These calculated values have been blurred a little, so none is exact

polar orthorhombic HfO2 (space group Pca21), C on O's site next to a vacancy of O; approximate HSE06 (remark: the host may rearrange around C_O–v_O(+6); C_O–v_O(+6) may not be converged; the host may rearrange around C_O(+4)); binding energy of the pair in charge state +6: -0.79 eV
HfZrO4 (space group Pc), Ga_Hf-Y_Zr complex, an ordered alloy; approximate HSE06; Fermi-level-dependent binding energy at mid-gap: -0.13 eV
B4 ZnO, nearest-neighbour pair of the Sn_Zn substitutional defect and interstitial H; approximate HSE06; energy gain upon Sn_Zn(+1) + H_i(+1) + e⁻ → Sn_Zn–H_i(+1): 0.8 eV
zinc-blende GaAs, As vacancy next to Sn substituting for Ga; approximate HSE06 (remark: Sn_Ga–v_As can rearrange into a lower defect; v_As can rearrange into a lower defect); fixed-charge binding energy for Sn_Ga(+1) + v_As(+1) → Sn_Ga–v_As(+2): 0.82 eV